# Properties predicted by machine learning for known or invented materials (not simulated directly)

ML-DFT-r2SCAN gives TaNbSnN (P-6m2) a reflectance (λ = 650 nm) of 58.8 %. ML-DFT-r2SCAN predicts that LaMn3Nb12Ge2Au (Pmm2) has a reflectance (λ = 650 nm) of 60.8 %. ML-DFT-r2SCAN gives Mn3V8Cr9Si8 (R3m) a reflectance (λ = 650 nm) of 56.6 %. ML-DFT-r2SCAN gives ZrTa4V5 (P4/mmm) a reflectance (λ = 650 nm) of 53.3 %. ML-DFT-r2SCAN predicts that YMn6Zn2In7Ni3 (Imm2) has a reflectance (λ = 650 nm) of 57.8 %. ML-r²SCAN+rVV10 gives AuPtTe4 (C2/m) a reflectance (λ = 650 nm) of 75.2 %. ML-DFT-r2SCAN gives Ca9Pt10Au5 (Pm) a reflectance (λ = 650 nm) of 54.4 %. ML-DFT-r2SCAN predicts that ZrNiRhIn (F-43m) has a reflectance (λ = 650 nm) of 41.8 %. ML-DFT-r2SCAN predicts that NbAl2C3 (R3m) has a reflectance (λ = 650 nm) of 34.0 %. ML-DFT-r2SCAN gives Ga2Rh9Y (P4/mmm) a reflectance (λ = 650 nm) of 70.7 %. ML-DFT-r2SCAN gives Mg2Mn2Pt3 (R32) a reflectance (λ = 650 nm) of 57.8 %. ML-DFT-r2SCAN gives CaMgSi (P63/mmc) a reflectance (λ = 650 nm) of 54.1 %. ML-DFT-r2SCAN gives Hf2Co2Rh4B (I4/mmm) a reflectance (λ = 650 nm) of 53.3 %. ML-DFT-r2SCAN gives YGa3 (I4/mmm) a reflectance (λ = 650 nm) of 68.6 %. ML-DFT-r2SCAN predicts that Sc2HfGa9 (P4/mmm) has a reflectance (λ = 650 nm) of 62.6 %. ML-DFT-r2SCAN predicts that YNi3Zn2 (P6/mmm) has a reflectance (λ = 650 nm) of 67.0 %.